Estimates from a network trained on simulations for possibly hypothetical materials:

CsMn2Co3Pt7 (1 0 -2) surface (space group C2/m, No. 12) by ML-DFT (r2SCAN) => specific surface energy 1.05 J/m²
MnSi4Ge2 (space group I-42m), (114) surface by ML-DFT (r2SCAN) => specific surface energy 1.07 J/m²
Pa2O5 (1 1 -1) surface (space group C2/c, No. 15) by ML-DFT (r2SCAN) => specific surface energy 0.93 J/m²
Al4Si3 (01-12) surface (space group R-3m, No. 166) by ML-r2SCAN+rVV10 => specific surface energy 1.08 J/m²
Ca2TiSn (0 1 1) surface (space group Amm2, No. 38) by ML-DFT (r2SCAN) => specific surface energy 0.75 J/m²
InSiPd6Au4 (0 1 1) surface (space group Pbcm, No. 57) by ML-r2SCAN+rVV10 => specific surface energy 1.53 J/m²
Mo3Cu5 (2 2 1) surface (space group Cmmm, No. 65) by ML-r2SCAN+rVV10 => specific surface energy 2.41 J/m²
InZnPO4 (space group P-1), (100) surface by ML-r2SCAN+U => specific surface energy 0.24 J/m²